Surrogate-model predictions

crystal & case & method & remark & result \\
\hline
rock-salt MgO & nearest-neighbor pair of an extra, interstitial Fe atom and La on the Mg site & ML-predicted HSE06 & shallow levels aren't counted & +4/+3 charge-state transition energy above the VBM 0.86 eV \\
4H-SiC & first-neighbour pair formed by one Cl atom in place of a host C atom and Zn occupying one C site & estimated HSE06 & shallow levels aren't counted & position of the 0/-1 level above the VBM 2.74 eV \\